Estimated by a model fitted to DFT

4H-SiC, substitutional Cu on the Si site directly beside interstitial C; ML-HSE06; pair binding energy (Cu_Si(-1) + C_i(+2) → Cu_Si–C_i(+1)): 3.01 eV
diamond-cubic Ge, vanadium at an interstitial site paired with a substitutional Zr atom; ML-HSE06; complex binding energy (isolated defects minus complex) for neutral defects: 0.45 eV
cubic diamond (C), Sb on C's site next to interstitial Ni; ML-predicted HSE06; binding energy (positive if they attract) (Sb_C(+1) + Ni_i(-1) + e⁻ → Sb_C–Ni_i(-1)): 2.17 eV
zinc-blende InP (F-43m), one Be atom in an interstitial position directly beside one O atom in an interstitial position; ML-HSE06; binding energy of the pair in charge state 0: 0.53 eV
GaSb (F-43m), nickel migration by the vacancy mechanism, zinc-blende, on Ga's site, paired with a vacancy of Ga, charge +1; ML-predicted HSE06; long-range migration barrier: 1.43 eV
HfSiO4 (I41/amd), W interstitial with charge +4, zircon-type; surrogate HSE06; migration energy: 1.35 eV
Sc2O3, Sn interstitial in charge state +2, bixbyite; ML-r2SCAN; migration barrier: 1.55 eV
zinc-blende ZnS (F-43m), W on Zn's site next to interstitial vanadium (V, which isn't a vacancy); estimated hybrid DFT (HSE06) (remark: shallow levels aren't counted); (3+/4+) level relative to the valence band maximum: 0.57 eV
monoclinic HfO2 (P21/c), Y substituting for Hf paired with an extra, interstitial O atom; surrogate HSE06; complex binding energy, Y_Hf(0) + O_i(+2) → Y_Hf–O_i(+2): 0.72 eV
La2O3 (P-3m1), substitutional C on the O sublattice diffusing with a O vacancy in the -2 charge state, hexagonal; estimated HSE06; migration enthalpy: 2.18 eV
zinc-blende AlAs, substitutional Ag on the Al site directly beside S on the As sublattice; estimated HSE06; binding energy for all-neutral constituents: 2.45 eV
ZrO2 (P42/nmc), Ca migration by the interstitial mechanism, tetragonal, charge +2; estimated HSE06; kinetic barrier to long-range diffusion: 2.02 eV
rutile TiO2, substitutional Li on the Ti site adjacent to N substituting for O; ML-estimated HSE06; binding energy (attraction positive) for Li_Ti(-3) + N_O(+4) → Li_Ti–N_O(+1): 1.25 eV
InGaZnO4 (P2/m), nearest-neighbour configuration of Y at a site normally held by Ga and Sc at a site normally held by Ga, an ordered alloy; estimated HSE06; binding energy evaluated at the valence band's top: 0.09 eV
cubic BN, Mg_B-V_N complex; ML-estimated HSE06 (remark: shallow levels aren't counted); E(0/-1) − E_VBM: 4.84 eV
β-Si3N4, P on Si's site next to Se on N's site; surrogate HSE06; neutral binding energy: 3.67 eV
rock-salt MgO, B in interstitial configuration [+1]; ML-HSE06; migration barrier: 2.01 eV
diamond cubic Si, In_Si-Pd_Si complex; ML-HSE06 (remark: shallow levels aren't counted); location of ε(0/-1) above the valence band edge: 0.76 eV
CaF2 (Fm-3m), yttrium hopping via vacancies, fluorite-type, on Ca's site, paired with a vacancy of Ca, charge -1; surrogate HSE06; hopping barrier for long-range diffusion: 2.71 eV
cubic Y2O3, B on Y's site next to P on O's site; ML-estimated HSE06 (remark: shallow levels aren't counted); depth of the -2/-3 level below the CBM: 0.15 eV
Si2N2O (Cmc21), migration of interstitial Sn, orthorhombic, charge 0; ML-r2SCAN; rate-limiting migration barrier: 0.86 eV
orthorhombic YF3, Ba_i^+2; ML-HSE06; rate-limiting migration barrier: 1.71 eV
zircon, ZrSiO4, Pt interstitial [0]; ML-predicted r2SCAN; migration energy: 0.6 eV
low quartz (SiO2), vacant Si site next to vanadium in an interstitial position; ML-estimated HSE06; association energy for neutral pair from neutral constituents (positive = bound): 7.43 eV